Estimated by a model fitted to DFT

## zinc-blende SiGe in F-43m, C on Si's site next to interstitial Na, an ordered alloy
ML-estimated HSE06 results
binding energy for all-neutral constituents: -0.04 eV

## c-Si, one Cr atom in an interstitial position and the As_Si substitutional defect on neighbouring sites
ML-predicted HSE06 results
binding energy at E_F = mid-gap: -0.41 eV

## sapphire (Al2O3), single Cu interstitial with substitutional Ge on the Al site as its nearest neighbour
surrogate HSE06 results
binding energy (positive if they attract) (Ge_Al(-1) + Cu_i(-1) → Ge_Al–Cu_i(-2)): 1.55 eV

## monoclinic HfO2 in P21/c, 1NN complex of Na on the Hf sublattice with an interstitial Be atom
ML-predicted HSE06 results
binding energy (positive if they attract) (between neutral defects): 7.78 eV

## monoclinic ZrO2 in P21/c, Cl_O-Na_Zr pair
ML-HSE06 results
binding energy, neutral complex from neutral partners: 6.13 eV

## rock-salt MgO, O_Mg-Mn_i pair
ML-HSE06 results
stabilization energy of the pair in O_Mg(0) + Mn_i(+2) → O_Mg–Mn_i(+2): 2.57 eV

## Hf0.5Zr0.5O2 in hafnia's polar orthorhombic form, with Hf and Zr in alternate (001) planes, As_Hf-Ta_Zr complex
ML-estimated HSE06 results
association energy for As_Hf(-1) + Ta_Zr(+1) → As_Hf–Ta_Zr(0): 0.34 eV

## α-quartz SiO2, sodium interstitial beside substitutional copper on the silicon sublattice
estimated HSE06 results
binding energy for E_F pinned at mid-gap: 2.92 eV

## orthorhombic Si2N2O, complex of In on the Si sublattice and a single Ga atom replacing Si at nearest-neighbour separation
ML-estimated HSE06 results
pair binding energy at total charge +1: 0.45 eV

## zinc-blende GaAs, 1NN complex of the F interstitial with Se at a site normally held by As
ML-predicted HSE06 results
binding energy evaluated at the conduction band's bottom: 0.46 eV

## tetragonal SrTiO3 in I4/mcm, substitutional Li on the Ti sublattice next to Si at a Ti site
ML-estimated HSE06 results
charge-neutral pair binding energy: 0.25 eV

## cuprite Cu2O, Sn_Cu-Zn_Cu complex
estimated HSE06 results
binding energy of the complex formed via Sn_Cu(0) + Zn_Cu(+1) → Sn_Cu–Zn_Cu(+1): 0.27 eV

## quartz-type GeO2, Te on the O sublattice and substitutional C on the O site side by side
ML-estimated HSE06 results
binding energy with pair and constituents neutral: 1.38 eV

## cubic BN, Li in place of one B atom paired with a Cu atom at an interstitial site
ML-HSE06 results
binding energy (positive if they attract) (Li_B(-1) + Cu_i(+2) → Li_B–Cu_i(+1)): 3.38 eV

## β-Ga2O3, nearest-neighbour pair of Ba on the Ga sublattice and the Be_i defect
ML-predicted HSE06 results
binding energy (positive if they attract) (between neutral defects): 3.94 eV

## 4H-SiC in P63mc, Sc in place of one C atom beside a F atom occupying a C site
ML-predicted HSE06 results
binding energy (positive if they attract) (F_C(+1) + Sc_C(-1) → F_C–Sc_C(0)): 1.98 eV